- Ho2Hf2AlSiGe5 in R3m, rhombohedral: ML-r²SCAN bulk modulus 100 GPa
- Ti2Sn2O7 in R-3c: ML-r²SCAN bulk modulus 136 GPa
- Ca5VP4 in Pc, monoclinic: ML-r²SCAN bulk modulus 50.1 GPa
- TmPt3B in Pm-3m, cubic: ML-r²SCAN bulk modulus 201 GPa
- Pt2ZnAl2Ge in I-42d, tetragonal: ML-GGA-PBEsol bulk modulus 140 GPa
- LaGeN2 in Cmce, orthorhombic: ML-r²SCAN bulk modulus 119 GPa
- Y2InPt4Si3 in P-4m2, tetragonal: ML-r²SCAN bulk modulus 154 GPa
- La6ZnGe2 in P-62m, hexagonal: ML-r²SCAN bulk modulus 43.7 GPa